These calculated values have been blurred a little, so none is exact.

Approximate hybrid DFT (HSE06) pair binding energy (EF at the CBM, positive = bound) for the vacancy-N pair (V_{O}–N_{O}) in monoclinic hafnium dioxide: -0.39 eV.
Checked the approximate hybrid DFT (HSE06) pair binding energy (Ti_{Ga}[+] + V_{Ga}[-] → (Ti_{Ga}–V_{Ga})[0], positive = bound) for the vacancy-Ti pair (V_{Ga}–Ti_{Ga}) in beta-gallia (remark: v_Ga can rearrange into a lower defect) and got 0.99 eV.
In the approximate hybrid DFT (HSE06) description of the H-Be pair (Hᵢ–Be_{In}) in zincblende indium monophosphide (F4̄3m, #216), the pair binding energy (EF at midgap, positive = bound) is about 1.3 eV.
Property: pair binding energy (EF at the CBM, positive = bound); system: the vacancy-Si pair (V_{B}–Si_{As}) in cubic boron monoarsenide (F4̄3m, #216); approximate hybrid DFT (HSE06) value: -0.51 eV.
The approximate hybrid DFT (HSE06) value of the pair binding energy (EF at the CBM, positive = bound) for In on Sn's site next to Y on Sn's site in alpha-SnO (P4/nmm) is about 0.55 eV.
The approximate hybrid DFT (HSE06) data give the pair binding energy (EF at the CBM, positive = bound) for the W-C pair (W_{In}–C_{O}) in bixbyite indium sesquioxide (remark: a level of C_O–W_In may be missing) as about 2.5 eV.
Approximate hybrid DFT (HSE06) predicts the pair binding energy (Fermi level at the host's own trapped hole's level, positive = bound) for Hf on Ge's site next to N on O's site in alpha-quartz GeO2 (P3121) (remark: the host may rearrange around Hf_Ge–N_O(+2); the host may rearrange around N_O(+2)) to be about 0.67 eV.
When the N-Hf pair (N_{O}–Hf_{Ga}) in beta-gallia (C2/m, #12) is treated with approximate PBE0, the pair binding energy (Hf_{Ga}[+] + N_{O}[2+] → (Hf_{Ga}–N_{O})[3+], positive = bound) is about -0.82 eV.
Property: pair binding energy (F_{O}[+] + Nb_{Zr}[0] → (F_{O}–Nb_{Zr})[+], positive = bound); system: the Nb-F pair (Nb_{Zr}–F_{O}) in monoclinic zirconium oxide; approximate PBE0 value: -0.55 eV.
At the approximate PBE0 level, the pair binding energy (C_{Si}[-] + Ge_{Si}[0] → (C_{Si}–Ge_{Si})[-], positive = bound) for the Ge-C pair (Ge_{Si}–C_{Si}) in beta-trisilicon tetranitride is 0.89 eV.
The approximate hybrid DFT (HSE06) number for the pair binding energy (Si_{Al}[-] + V_{O}[0] → (Si_{Al}–V_{O})[-], positive = bound) of Si on Al's site next to a vacancy of O in θ-Al2O3 (C2/m) is about 1.41 eV.
The short answer is that the approximate hybrid DFT (HSE06) pair binding energy (Al_{Si}[-] + O_{N}[+] → (Al_{Si}–O_{N})[0], positive = bound) for Al on Si's site next to O on N's site in beta-Si3N4 (P63/m) is 1.11 eV.
Applied to the N-As pair (Nᵢ–As_{Si}) in elemental silicon-I, approximate hybrid DFT (HSE06) gives the pair binding energy (EF at the CBM, positive = bound) as about 0.88 eV.
We consider the F-B pair (F_{C}–B_{C}) in 4H-carborundum, for which the approximate hybrid DFT (HSE06) pair binding energy (B_{C}[-] + F_{C}[+] → (B_{C}–F_{C})[0], positive = bound) is 1.15 eV.
Note that the approximate hybrid DFT (HSE06) pair binding energy (Hf_{Si}[0] + Mg_{Si}[0] → (Hf_{Si}–Mg_{Si})[0], positive = bound) for the Mg-Hf pair (Mg_{Si}–Hf_{Si}) in alpha-quartz silicon(IV) oxide (P3₂21, #154) (remark: the host may rearrange around Hf_Si–Mg_Si(0); the host may rearrange around Mg_Si(0)) is about 1.75 eV.
